| formula | functional | remark | interface separation energy [J/m2] |
|---|---|---|---|
| orthorhombic PdSe2(001) deposited on tetragonal Sm2O2Te(101), fit 3 | ML-r2SCAN+rVV10 | this method failed a lab check | 0.6 |
| SiO2(101) (P41212) deposited on rhombohedral KNdS2(10-14) | ML-r2SCAN+rVV10 | this method failed a lab check | 1.3 |
| Im-3m Nb(100) on Pm-3n W(100) | ML-r2SCAN+rVV10 | this method failed a lab check | 5.7 |
| Fm-3m KI(110) on F-43m TiCoSb(110) | ML-r2SCAN+rVV10 | this method failed a lab check | 0.7 |
| P-3m1 La2O2S(01-11) on I4/mmm Na2HgO2(001), fit 2 | ML-r2SCAN+rVV10 | this method failed a lab check | 0.5 |
| cubic ZnSe(111)A deposited on orthorhombic CsCuO(010), fit 3 | ML-r2SCAN+rVV10 | this method failed a lab check | 0.5 |
| orthorhombic Sr2Ge(010) deposited on Ag2ZnSiTe4(010) (Pc) | ML-r2SCAN+rVV10 | this method failed a lab check | 1.2 |
| Pm-3m VTc(110) on P4/nmm LaOF(100), fit 2 | ML-r2SCAN+rVV10 | this method failed a lab check | 1.3 |